Machine-learning estimates, not calculations

{"compound": "ScAl₃(100)/CuAl(112̄) interface", "method": "ML-r²SCAN+rVV10", "work per unit area to separate the interface into two free surfaces [J m⁻²]": 2.7}
{"compound": "V(110) on CoSi2(111) (fluorite structure)", "method": "ML-r²SCAN+rVV10", "remark": "this method has passed no lab check, and failed one on pairs that react", "reversible work per unit area to separate the interface into two free surfaces [J m⁻²]": 4.63}
{"compound": "BaPd(010)/hexagonal C(0001) interface", "method": "ML-r²SCAN+rVV10", "work per unit area to separate the interface into two free surfaces [J m⁻²]": 0.55}
{"compound": "TaS₃(102̄)/SrSn(010) interface", "method": "ML-r²SCAN+rVV10", "work per unit area to separate the interface into two free surfaces [J m⁻²]": 0.76}
{"compound": "Mg(0001) on LiGaO2(010) (β-NaFeO2 structure)", "method": "ML-r²SCAN+rVV10", "remark": "this method failed a lab check: a work of adhesion's change between two substrates", "reversible work per unit area to separate the interface into two free surfaces [J m⁻²]": 1.42}
{"compound": "Pa(101)/Li(110) interface", "method": "ML-r²SCAN+rVV10", "work per unit area to separate the interface into two free surfaces [J m⁻²]": 2.14}
{"compound": "Fm-3m Co2MnSi(110) on F-43m LiZnN(110)", "method": "ML-r²SCAN+rVV10", "remark": "this method failed a lab check: work of separation", "work per unit area to separate the interface into two free surfaces [J m⁻²]": 2.03}
{"compound": "Nb₄O₅(201)/Co₂MnGe(111) interface", "method": "ML-r²SCAN+rVV10", "work per unit area to separate the interface into two free surfaces [J m⁻²]": 2.96}
{"compound": "PtSi(100)/PbZrO₃(011) interface", "method": "ML-r²SCAN+rVV10", "remark": "this method failed a lab check: work of separation", "work per unit area to separate the interface into two free surfaces [J m⁻²]": 2.09}
{"compound": "Mo(110)/Ba₂TiO₄(010) interface", "method": "ML-r²SCAN+rVV10", "remark": "this method failed a lab check: work of separation", "work per unit area to separate the interface into two free surfaces [J m⁻²]": 0.74}
{"compound": "Al(001)/LiTaO₃(112̄0) interface", "method": "ML-r²SCAN+rVV10", "remark": "this method failed a lab check: a work of adhesion's change between two substrates", "reversible work per unit area to separate the interface into two free surfaces [J m⁻²]": 1.17}
{"compound": "SrCuAs(101̄0)/MgO(100) interface", "method": "ML-r²SCAN+rVV10", "work per unit area to separate the interface into two free surfaces [J m⁻²]": 0.66}
{"compound": "Ni(001)/C-terminated WC(0001) interface", "method": "ML-r²SCAN+rVV10", "remark": "this method has passed no lab check, and failed one on pairs that react", "reversible work per unit area to separate the interface into two free surfaces [J m⁻²]": 6.43}
{"compound": "Zr(0001)/Pd₂Si(0001) interface", "method": "ML-r²SCAN+rVV10", "remark": "this method has passed no lab check, and failed one on pairs that react", "reversible work per unit area to separate the interface into two free surfaces [J m⁻²]": 3.8}
{"compound": "ZnSnSb₂(100)/YF₃(010) interface", "method": "ML-r²SCAN+rVV10", "work per unit area to separate the interface into two free surfaces [J m⁻²]": 0.19}
{"compound": "In(101)/YCo₅(0001) interface", "method": "ML-r²SCAN+rVV10", "work per unit area to separate the interface into two free surfaces [J m⁻²]": 2.73}
{"compound": "P63/mmc Ru(0001) on Pnma Sr3GeO(100)", "method": "ML-r²SCAN+rVV10", "remark": "this method failed a lab check: work of separation", "work per unit area to separate the interface into two free surfaces [J m⁻²]": 1.82}
{"compound": "CuS₂(100)/SnO(001) interface", "method": "ML-r²SCAN+rVV10", "remark": "this method failed a lab check: work of separation", "work per unit area to separate the interface into two free surfaces [J m⁻²]": 0.42}
{"compound": "I4/mmm Gd2BiO2(001) on Pm-3m TbZn(110)", "method": "ML-r²SCAN+rVV10", "work per unit area to separate the interface into two free surfaces [J m⁻²]": 2.13}
{"compound": "ZrH₂(101)/LaCu₂(0001) interface", "method": "ML-r²SCAN+rVV10", "work per unit area to separate the interface into two free surfaces [J m⁻²]": 2.23}
{"compound": "WC(101̄0)/Co₂FeAl(111) interface", "method": "ML-r²SCAN+rVV10", "work per unit area to separate the interface into two free surfaces [J m⁻²]": 4.62}
{"compound": "Pnma SrCaSn(001) on R-3m B(10-11)", "method": "ML-r²SCAN+rVV10", "work per unit area to separate the interface into two free surfaces [J m⁻²]": 2.25}
{"compound": "Tc(101̄1)/tetragonal MoO₂(001) interface", "method": "ML-r²SCAN+rVV10", "work per unit area to separate the interface into two free surfaces [J m⁻²]": 3.09}
{"compound": "Ta₂C(0001)/Ni₃S₂(101̄1) interface", "method": "ML-r²SCAN+rVV10", "work per unit area to separate the interface into two free surfaces [J m⁻²]": 3.6}